Values estimated by a neural network for known or invented materials (not calculations).

[ML-r2SCAN] Sr2Ir4Ga3Ge (P-4m2): shear modulus = 41.7 GPa
[ML-r2SCAN] Cs2MoSe2S2 (Pmmn): shear modulus = 5.9 GPa